# Neural-network predictions for known or invented materials (not simulated directly)

* a-NbAlSnOx (Nb:Al:Sn = 54:33:13): ML-r2SCAN+rVV10 (remark: a learned potential made the glass) volumetric mass density 4.42 g cm⁻³
* NiTiP₂O₈ (R3, #146), (0001) facet: ML-r2SCAN+U surface energy γ 0.85 J/m2